Estimated by a model fitted to DFT

formula  symmetry  system  theory  migration barrier [eV]
SiC  P63mc  vanadium migration by the vacancy mechanism, 4H, on Si's site, paired with a vacancy of Si, charge -2  ML-estimated HSE06  3.5